Values estimated by a neural network for materials that may not exist (not simulated directly).

With ML-r2SCAN, we obtain for Zr3Pt8Ga in R3m an elastic constant (C33) of 316 GPa.

Calculations on In$_{3}$MgSn$_{2}$ in Cmmm, no. 65 with ML-r2SCAN yield an elastic constant (C33) of 53 GPa.

With ML-r2SCAN, we obtain for B$_{4}$CRu$_{12}$Sn$_{15}$ in P6$_{3}$/m, no. 176 an elastic constant (C33) of 273 GPa.

Calculations on Ta3NbAl3Pd2 in P1 with ML-r2SCAN yield an elastic constant (C33) of 291 GPa.

Calculations on O$_{4}$Sc$_{2}$Zn in C2/c, no. 15 with ML-r2SCAN yield an elastic constant (C33) of 254 GPa.

Calculations on CuIn$_{8}$Mg$_{2}$ in P4/mmm, no. 123 with ML-r2SCAN yield an elastic constant (C33) of 58 GPa.

With ML-r2SCAN, we obtain for AgMnPd$_{4}$ in C2/m, no. 12 an elastic constant (C33) of 229 GPa.

Calculations on As$_{2}$Ca$_{4}$Te in I$\bar{4}$2d, no. 122 with ML-r2SCAN+rVV10 and r2SCAN yield an elastic constant (C33) of 97 GPa.

Calculations on O$_{24}$P$_{6}$Ta$_{3}$V$_{2}$W in R3, no. 146 with ML-r2SCAN+U yield an elastic constant (C33) of 171 GPa.

Calculations on Ir$_{2}$OY$_{6}$ in P2$_{1}$/c, no. 14 with ML-r2SCAN yield an elastic constant (C33) of 113 GPa.

With ML-r2SCAN, we obtain for CsF$_{6}$Rb in R$\bar{3}$, no. 148 an elastic constant (C33) of 33 GPa.

With ML-r2SCAN, we obtain for YHf2Ta3N6 in C2/m an elastic constant (C33) of 475 GPa.

With ML-r2SCAN, we obtain for As$_{2}$Cd$_{2}$Mg in P$\bar{3}$m1, no. 164 an elastic constant (C33) of 93 GPa.

Calculations on MgSc$_{4}$Te$_{3}$ in Pmmm, no. 47 with ML-r2SCAN yield an elastic constant (C33) of 104 GPa.

With ML-r2SCAN, we obtain for CGe$_{2}$Mn$_{2}$Sc$_{2}$ in I4/mmm, no. 139 an elastic constant (C33) of 198 GPa.

With ML-r2SCAN+rVV10, we obtain for Fr3KTaTl2S13 in Pmn21 an elastic constant (C33) of 30 GPa.